WN(0001) on a NaMgAs(001) substrate / ML-r2SCAN+rVV10 with HSE06 band edges (remark: this method failed a lab check) / φBn: 0.5 eV
HoS(100) on a ScAlCO(10-11) substrate / ML-r2SCAN+rVV10 with HSE06 band edges (remark: this method failed a lab check; 4f levels left out) / φBn: 0.5 eV
Pd(111) on a Li3P(0001) substrate / ML-r2SCAN+rVV10 with HSE06 band edges (remark: this method failed a lab check) / φBn: 0.2 eV
TaAs(001) on a Ba2OTe(001) substrate / ML-r2SCAN+rVV10 with HSE06 band edges (remark: this method failed a lab check) / φBn: 0.0 eV
TiN(100) on an ε-GaSe(0001) substrate / ML-r2SCAN+rVV10 with HSE06 band edges (remark: this method failed a lab check) / φBn: 0.0 eV
BaAg5(10-10) on a CuScO2(11-20) substrate, coincidence cell 3 / ML-r2SCAN+rVV10 with HSE06 band edges (remark: this method failed a lab check) / φBn: 1.6 eV
Ti2InN(0001) on a BeAl2O4(010) substrate / ML-r2SCAN+rVV10 with HSE06 band edges (remark: this method failed a lab check) / φBn: 3.1 eV
PdSi(011) on a tetragonal GeO2(100) substrate / ML-r2SCAN+rVV10 with HSE06 band edges (remark: this method failed a lab check) / φBn: -0.1 eV